Compound & Theory & Valence offset (film less substrate) [eV] \\
\hline
orthorhombic LaOS(201)/tetragonal InGaSb$_2$(100) [zincblende (110)] junction & ML-r²SCAN+rVV10 with HSE06 band edges & -1.10 \\